A fitted model's guesses for possibly hypothetical materials (not first-principles results):

Formula & Symmetry & Functional & Remark & Result \\
\hline
amorphous SiO$_{2}$/HfO$_{2}$ with a mixed-oxide dipole layer (50% Ac, 50% Zr) & - & ML-r²SCAN & a learned potential made the glass; this method failed a lab check; the HfO2 is largely crystalline & gate threshold voltage shift -0.408 V \\
Y$_{2}$Ni$_{4}$InGa$_{3}$ & #115 & ML-r²SCAN & - & heat of formation -0.53 eV atom⁻¹ \\